crystal	space group	theory	vibrational free energy (1000 K) [meV/atom]
tetragonal PSb$_7$Se$_{12}$	I$\bar{4}$, #82	ML-r2SCAN+rVV10	-497